Wherever a method is named below, the value is a machine-learned estimate of what it would give, not a calculation or measurement. Some random noise has been added.

Applied to a single Hf interstitial sitting between the Cd (hcp) film and the Si(111) surface (remark: an idealized interface), estimated DFT-r2SCAN gives the segregation energy (energy change on moving the dopant from inside the semiconductor to its most stable interface site) as -1.52 eV.
For PtZn on SiGe(110) with Sb at a site normally held by Si at the interface (remark: an idealized interface), the segregation energy (best interface site versus semiconductor bulk, negative values favour pile-up) expected from estimated DFT-r2SCAN is -0.87 eV.
Checked the estimated DFT-r2SCAN dopant segregation energy for the Sn/Si(100) interface with interstitial Fe (remark: an idealized interface) and got -1.28 eV.
Here the segregation energy (minimum dopant energy over interface sites minus its energy within the semiconductor) for the Lu3Si5 (AlB2 type with ordered vacancies)/Ge(111) interface with one Ru atom in an interstitial position (remark: an idealized interface) is given by estimated DFT-r2SCAN as -3.2 eV.
Based on estimated DFT-r2SCAN, the segregation energy (best interface site versus semiconductor bulk, negative values favour pile-up) for an extra Cr atom between lattice sites at the NbRh3/Si(100) interface (remark: an idealized interface) is estimated at -2.2 eV.
Estimated DFT-r2SCAN dopant segregation energy for In substituting for Ge at the interface of PtGe2 (CaCl2 type) on Ge(100) (remark: an idealized interface): -1.3 eV.
The segregation energy (final minus initial energy as the dopant leaves the semiconductor interior for the best interface site) for the NiSi/SiGe(110) heterointerface hosting the Bi-on-Si substitution (remark: an idealized interface), according to estimated DFT-r2SCAN, is -0.5 eV.
The estimated DFT-r2SCAN best-site segregation energy for a substitutional In atom sitting between the TiAl film and the Si(110) surface (remark: an idealized interface) is -1.2 eV.
The bulk-to-interface segregation energy obtained with estimated DFT-r2SCAN for a single Zn interstitial sitting between the Ti (hcp) film and the Ge(100) surface (remark: an idealized interface) is about -2.8 eV.
Density functional theory with estimated DFT-r2SCAN puts the segregation energy per atom (most stable interface position minus a position inside the semiconductor) for the Pd interstitial located at the Si(100)/a-HfTiO4 boundary (remark: an idealized interface; a learned potential made the glass) at -0.5 eV.
At the estimated DFT-r2SCAN level, the segregation energy per atom (most stable interface position minus a position inside the semiconductor) for the B_Si substitutional defect where Ca (fcc) meets SiGe(100) (remark: an idealized interface) is about -0.18 eV.
When substitutional In on the Si site at the NiSi2/SiGe(110) interface (remark: an idealized interface) is treated with estimated DFT-r2SCAN, the segregation energy is -0.7 eV.
For an interstitial Nb atom sitting between the HfN film and the Si(111) surface (remark: an idealized interface), the bulk-to-interface transfer energy (dopant energy at the best interface site minus that in the semiconductor) expected from estimated DFT-r2SCAN is -0.7 eV.
Going by estimated DFT-r2SCAN, the solute segregation energy (energy with the dopant at its preferred interface site less that with it in the semiconductor) for an interstitial Zn atom at the junction of YZn and SiGe(100) (remark: an idealized interface) should be -1.9 eV.
The estimated DFT-r2SCAN prediction for the interfacial dopant segregation energy of Zn at an interstitial site where Sc (hcp) meets SiGe(110) (remark: an idealized interface) is about -2.5 eV.
For the NiSi2 (fluorite type)/Ge(100) heterointerface hosting the C_i defect (remark: an idealized interface), the interfacial segregation energy at the estimated DFT-r2SCAN level of theory is -1.8 eV.
Density functional theory with estimated DFT-r2SCAN puts the interfacial segregation energy for an extra Mo atom between lattice sites at the junction of Ru2Si and SiGe(100) (remark: an idealized interface) at -1.69 eV.
